Machine-learning estimates, not calculations

{"formula": "theta-alumina", "case": "Y–Ni defect pair (Y_Al–Ni_Al)", "xc": "ML-predicted HSE06", "remark": "shallow levels aren't counted", "(−1/−2) double acceptor level above the valence band [eV]": 5.9}
{"formula": "rutile germanium dioxide", "case": "vacancy–S defect pair (V_O–S_O)", "xc": "estimated HSE06", "pair binding energy (S_O^{••} + V_O^{••} → (S_O–V_O)^{••••}, energy released on pairing) [eV]": -0.18}